formula, symmetry, functional, result
Ni₅Pt₇, "Cmmm, No. 65", ML-r2SCAN, "optical dielectric constant (imaginary part, 633 nm) 24.0"
Ba3Al4, Immm, ML-r2SCAN, θD 199 K
LaCuOSe (101) [P4/nmm] on SrTiO₃ (100) [Pm3̄m], -, ML-r2SCAN+rVV10, minimum atom–atom distance between film and substrate 1.92 angstrom
La8Ta2Ge2P4Se3, P2/m, ML-r2SCAN+rVV10, stiffness coefficient c13 53 GPa